Estimates, from a fitted model

# ML-estimated index of refraction; ML-estimated melting point [K]
Ag2GeH16Se3O8: 1.77, 550
InNiAg2I7 [Imma]: 2.41, 650
CdN2H6Br2: 1.74, 610
TiScCsO4: 1.88, 1700
GaErS3 [Cc]: 2.41, 1400
La10Se13.92S0.08O: 2.84, 1800
Sn0.95Si0.05Te: 3.83, 990
diholmium triselenide (Ho2Se3): 2.73, 1900
MgMoS4: 2.52, 1100
Ca2CS4: 2.00, 1200
Zn2V2Rb2S3O17: 1.72, 1000
Rh2Li3Rb3F12: 1.51, 980
CsCu3Te2: 2.99, 1100
Ba0.43Sr0.57F2: 1.45, 1500
ZnTb2Ge4O12: 1.81, 1700
Rb3P2Bi3H8O15: 1.76, 830
NaZr2CrO6: 2.10, 2300
Yb2Se0.4S0.6O2: 2.32, 2000
Ta2SnSe6: 3.77, 1300
HfFeF6: 1.41, 1300
BiBa3Br3O3 [Pnma]: 1.93, 1300
Yb2O2GeN2: 2.14, 2200
BaSrCuF6: 1.47, 1300
K2Pt0.95Pd0.05Br4: 1.79, 760
TiK2OF6: 1.49, 780
Zn2Cu(PO4)2: 1.72, 1300
BaZrAl2Si4O14: 1.67, 1800
KGaW2O8 [P321]: 1.76, 1200
GeS4Zn2: 2.32, 1300
Lu4CaSrO8: 1.96, 2400
Al0.18Sc0.82N: 2.93, 2700
NiCH2O3F: 1.61, 780